Machine-learning estimates, not calculations

surrogate r²SCAN+rVV10 run on cubic lanthanum hexaboride (111) on a hexagonal Ta2AlC(0001) substrate finished: work of separation W_sep = 3.9 J/m^2